Estimated by a model fitted to DFT

Within ML-estimated HSE06, an interstitial Co atom paired with one As atom in place of a host Hf atom at nearest-neighbour distance in HfO2 (space group Pca21) is found to have a binding energy (positive if they attract) (Fermi level at the conduction band's bottom) of 0.6 eV.